* monolayer PbI2 on TiS2: ML-r2SCAN+rVV10 with HSE06 band edges (remark: this method failed a lab check) n-type Schottky barrier height 1.69 eV
* CrSr in contact with amorphous Al2O3: ML-DFT-r2SCAN (remark: a learned potential made the glass) work per unit area to separate the interface without relaxation 2.36 J/m^2
* largely disordered Zr3Pt in contact with amorphous Al2O3: ML-DFT-r2SCAN (remark: a learned potential made the glass; this method failed a lab check) effective metal work function 3.66 eV
* trirutile-type Ta2MgO6: ML-DFT-r2SCAN ΔHf -3.15 eV/atom
* Sc2Mn3In (P63/mmc): ML-DFT-r2SCAN intrinsic resistivity at 300 K 82 μΩ·cm
* Ni3Mo on amorphous HfSiO4: ML-DFT-r2SCAN (remark: a learned potential made the glass; this method failed a lab check) effective metal work function 4.51 eV
* amorphous gallium magnesium zirconium zinc oxide (Ga0.4Mg0.29Zr0.25Zn0.06O1.45): ML-DFT-r2SCAN (remark: a learned potential made the glass) static dielectric constant 14.3
* Ga3Mg2Cu (Cmmm, no. 65): ML-DFT-r2SCAN shear elastic modulus 25.3 GPa